ML estimates for materials that may not exist (not first-principles results).

- Ba<sub>8</sub>AuBi<sub>5</sub> (space group I-4), (103)-oriented surface: ML-r²SCAN+rVV10 surface energy 0.59 J/m^2
- GeSnAs2 (space group I-42d), (110) surface: ML-r2SCAN meta-GGA E<sub>vac</sub> − E<sub>VBM</sub> 4.82 eV
- amorphous Hf–Al–La–O (26.1 at.% Hf, 4.9 at.% Al, 3.8 at.% La and 65.2 at.% O): ML-r²SCAN+rVV10 (remark: a learned potential made the glass) energy of formation ΔE<sub>f</sub> -3.69 eV/atom
- Pt(100) with a PaAs(100) overlayer: ML-r²SCAN+rVV10 (remark: this method failed a lab check) W<sub>sep</sub> 4.33 J/m^2
- Li<sub>2</sub>O(111)/Au<sub>2</sub>O<sub>3</sub>(010) interface: ML-r²SCAN+rVV10 with HSE06 band edges band offset VBM(film) − VBM(substrate) -0.18 eV
- Ag<sub>2</sub>CuPO<sub>4</sub> (space group P1), H at an interstitial site (H<sub>i</sub>): an ML model of the study of a defect (r²SCAN, against HSE06's band edges) (remark: further charges may be stable) defect formation energy at mid-gap under the most favorable growth conditions 1.05 eV
- Rb<sub>7</sub>O<sub>2</sub>BrCl<sub>2</sub> (space group Imm2): ML-r2SCAN meta-GGA high-frequency relative permittivity 2.62
- Cu<sub>2</sub>InAlSeS<sub>3</sub> (space group P1), substitutional Sr impurity at the In site (Sr<sub>In</sub>): an ML model of the study of a defect (r²SCAN, against HSE06's band edges) (remark: further charges may be stable) defect formation energy at mid-gap under the most favorable growth conditions 1.34 eV
- SiSn (Sn fraction 0.09375)/Si<sub>0.25</sub>Ge<sub>0.6875</sub>Sn<sub>0.0625</sub> interface, (110) orientation, at the in-plane lattice constant of Ge: ML-HSE06 + SOC (remark: this method failed a lab check) band offset VBM(first layer) − VBM(second layer) -0.34 eV
- Ta<sub>3</sub>Ru gate electrode on amorphous SiO<sub>2</sub>: ML-r2SCAN meta-GGA (remark: a learned potential made the glass) work per unit area to separate the interface without relaxation 2.25 J/m^2
- Hf3Ti21Cu8Si8 (space group P42/mmc): ML-r2SCAN meta-GGA enthalpy of formation -0.44 eV/atom
- hexagonal YSi<sub>2</sub>(10-10)/BaS(100) interface: ML-r²SCAN+rVV10 with HSE06 band edges (remark: this method failed a lab check) Φ<sub>Bn</sub> 0.85 eV
- amorphous Sc–Si–La–O–N (15.9 at.% Sc, 14.7 at.% Si, 9.1 at.% La, 47 at.% O and 13.3 at.% N): an ML model of a learned potential density (d) 4.19 g/cm^3
- Tl<sub>3</sub>W gate electrode on amorphous HfO<sub>2</sub>, interfacial oxygen 4.5 nm⁻²: ML-r2SCAN meta-GGA (remark: a learned potential made the glass; this method failed a lab check) effective work function (EWF) 4.57 eV
- amorphous Ca44Al36Ti20 oxide: ML-r²SCAN+rVV10 (remark: a learned potential made the glass) energy of formation ΔE<sub>f</sub> -3.29 eV/atom
- Bi<sub>14</sub>Te<sub>19</sub>Pt<sub>6</sub>Au<sub>3</sub> (space group Cmc2<sub>1</sub>), (110)-oriented surface: ML-r²SCAN+rVV10 surface energy 0.51 J/m^2
- CrAg<sub>2</sub>Au<sub>8</sub> (space group P-1): ML-r2SCAN meta-GGA predicted band gap 0.00 eV
- C8H5BrO4 (space group P-1): ML-HSE06 with spin-orbit coupling where it matters, over all directions electron effective mass m* 4.6 mₑ
- TiP deposited on N-terminated diamond(111): ML-r2SCAN meta-GGA γ<sub>int</sub> 4.46 J/m^2
- Gd(SeO4)F (space group Pnma): ML-HSE06 hybrid DFT high-frequency relative permittivity 2.68
- Y<sub>8</sub>HfAs<sub>3</sub>Se<sub>4</sub> (space group R-3m): ML-r2SCAN meta-GGA bare plasma frequency ω<sub>pl</sub> 3.08 eV
- amorphous Zn–Ti–In–O (23 at.% Zn, 13.8 at.% Ti, 5 at.% In and 58.2 at.% O): ML-r²SCAN+rVV10 (remark: a learned potential made the glass) energy of formation ΔE<sub>f</sub> -2.32 eV/atom
- NaCu<sub>5</sub>Br<sub>12</sub> (space group P-1), (010)-oriented surface: an ML model of the study of adsorption in HSE06 (starting from r²SCAN+rVV10's structures) CO adsorption energy (HSE06) -0.04 eV
- BiIrO<sub>3</sub> (space group Cc): ML-r²SCAN+rVV10 predicted band gap 0.10 eV